These calculated values have been blurred a little, so none is exact.

For a system consisting of the O vacancy next to the O vacancy in rhombohedral perovskite lanthanum aluminate, the approximate r2SCAN lowest energy found relative to the nearest-neighbour configuration for defects 4.56 Å apart in charge state +4 is about 0.0 eV.
For Sn replacing In next to Zn replacing In in zinc-blende indium phosphide (F4̄3m), the lowest energy found relative to the nearest-neighbour configuration for defects 5.91 Å apart in charge state 0 at the approximate r2SCAN level of theory is about 0.3 eV.
For Cl replacing S next to Na replacing Zn in sphalerite (zinc sulfide), approximate r2SCAN gives the lowest energy found relative to the nearest-neighbour configuration for defects 4.47 Å apart in charge state 0 as 0.6 eV.
Applied to O replacing F next to Y replacing Ca in CaF₂ (calcium fluoride) (Fm3̄m), approximate r2SCAN gives the lowest energy found relative to the nearest-neighbour configuration for defects 4.51 Å apart in charge state 0 as about 0.78 eV.
Checked the approximate r2SCAN lowest energy found relative to the nearest-neighbour configuration for defects 3.52 Å apart in charge state -3 for F replacing O next to the Hf vacancy in HfO₂ (hafnium oxide) (Pca2₁) (remark: F_O–v_Hf can rearrange into a lower defect) and got 1.19 eV.
The entry for O replacing N next to O replacing N in wurtzite aluminum nitride records the approximate r2SCAN lowest energy found relative to the nearest-neighbour configuration for defects 4.37 Å apart in charge state +2 as -0.1 eV.
Here the lowest energy found relative to the nearest-neighbour configuration for defects 3.85 Å apart in charge state -1 for a Pt substitutional next to a Sb substitutional in diamond cubic silicon (Fd3̄m) is given by approximate r2SCAN as about 0.0 eV.
At the approximate r2SCAN level, the lowest energy found relative to the nearest-neighbour configuration for defects 4.56 Å apart in charge state -2 for Mg replacing Zn next to the Zn vacancy in zincite (zinc oxide) is 0.14 eV.
For the lowest energy found relative to the nearest-neighbour configuration for defects 3.61 Å apart in charge state +2 of B on Si's site next to Cl on C's site in 4H-SiC (P63mc), approximate r2SCAN yields about 1.9 eV.
